{"compound": "AuZn2Bi", "space_group": "P-3m1", "system": "(0001) surface", "method": "ML-r2SCAN", "electron work function [eV]": 4.04}
{"compound": "tantalum carbide (100)/lead iodide monolayer", "method": "ML-r²SCAN+rVV10", "unrelaxed interfacial cleavage energy [J/m^2]": 0.36}